ML-DFT (r2SCAN) gives the Mg-Cu-Cr compound MgCu2Cr5 (space group Immm, orthorhombic) a reflectance (633 nm) of 52.6 %.
ML-DFT (r2SCAN) gives ScWGe2 (scandium tungsten germanide) (space group Iba2, orthorhombic) a reflectance (633 nm) of 49.1 %.
ML-DFT (r2SCAN) gives the Ni-Au-Al compound Ni5Au4Al2 (space group P2/m, monoclinic) a reflectance (633 nm) of 60.7 %.
ML-DFT (r2SCAN) gives the Mg-Cu-Pd compound Mg4Cu3Pd (space group I4mm, tetragonal) a reflectance (633 nm) of 73.7 %.
ML-DFT (r2SCAN) gives the Ta-Mn-Pd compound Ta2Mn3Pd3 (space group Pmmm, orthorhombic) a reflectance (633 nm) of 56.7 %.
ML-DFT (r2SCAN) predicts that the Mg-Nb-Pt compound MgNbPt2 (space group I4/mmm, tetragonal) has a reflectance (633 nm) of 55.5 %.
ML-DFT (r2SCAN) gives Au3GaRhRu6Sc8Y (space group I4/mmm, tetragonal) a reflectance (633 nm) of 50.5 %.
ML-DFT (r2SCAN) predicts that Ru3Al2Ge (ruthenium aluminum germanide) (space group P-3m1, trigonal) has a reflectance (633 nm) of 26.5 %.